However they are worded, all statements below give machine-learned estimates of the named method's results, not calculations or measurements. Some random noise has been added.

Q: What is the surrogate HSE06 neutral binding energy (referenced to the two isolated neutral defects, positive if pairing is favoured) for the nearest-neighbour pair of the Ba-on-Si substitution and a single N interstitial in SiGe, ordered as zinc blende (the real alloy is random)? A: 1.8 eV.
Next is the complex formed when an extra Nb atom between lattice sites joins the vacancy-centred Be2V cluster in germanium, where surrogate HSE06 puts the trap binding energy (last interstitial only, all species neutral, positive if trapped) at 2.6 eV.
Within the surrogate HSE06 approximation, the interstitial trapping energy for a monovacancy with one B substituted in its first shell in Ge (Fd-3m) after capturing the Zr interstitial (remark: all defects neutral) takes the value about 4.02 eV.
System: an extra S atom between lattice sites attached to the dopant-decorated vacancy SeV in silicon; functional: surrogate HSE06; incremental binding energy (separate cluster and interstitial minus the combined complex, all neutral): about 5.21 eV.
In the case of a vacant Ge site as a nearest neighbour of Cd on the Ge sublattice in SiGe, ordered as zinc blende (the real alloy is random), the neutral-state binding energy from surrogate HSE06 is 2.2 eV.
At the surrogate HSE06 level, the vacancy-dopant cluster binding energy (amount by which the neutral cluster lies below all its isolated neutral parts) for a vacancy with two S and one Sb on neighbouring lattice sites in Ge is about 5.9 eV.
Applied to a single Zn2As2V defect in Ge (remark: all defects neutral), surrogate HSE06 gives the overall binding energy as about 5.3 eV.
The surrogate HSE06 value of the neutral-pair binding energy for the Sr_Si substitutional defect and the Ti interstitial side by side in silicon is 2.6 eV.
Method: surrogate HSE06; property: neutral-pair binding energy; structure: SiGe with S substituting for Si sitting right next to the Si vacancy; value: 2.21 eV.
Note on interstitial Au trapped by the vacancy-dopant cluster Zn2V in germanium (remark: all defects neutral): interstitial-to-cluster binding energy with surrogate HSE06 is 4.0 eV.
Based on surrogate HSE06, the neutral-interstitial binding energy for the defect in Si (Fd-3m) made by adding Cu at an interstitial site to a complex of one vacancy and one Be on adjoining lattice sites is estimated at 3.38 eV.
The predicted pair binding energy for a defect pair in silicon with substitutional Ge next to the Nb-on-Si substitution (remark: all defects neutral), using surrogate HSE06, is -0.1 eV.
For the S2InV cluster in germanium (remark: all defects neutral), surrogate HSE06 gives the cumulative binding energy as about 5.4 eV.
According to surrogate HSE06, the neutral-state binding energy for a substitutional Se atom with P occupying one Ge site as its nearest neighbour in Ge (Fd-3m) equals 1.4 eV.
Based on surrogate HSE06, the defect binding energy (pair and separate parts all uncharged, positive means bound) for Br at a site normally held by Si next to the Pd interstitial in Si is estimated at about 1.5 eV.
For reference, the surrogate HSE06 pair binding energy (energy of the isolated neutral defects minus that of the neutral pair) for SiGe (F-43m) with one Ag atom in place of a host Si atom sitting right next to an extra Ru atom between lattice sites is about 1.4 eV.
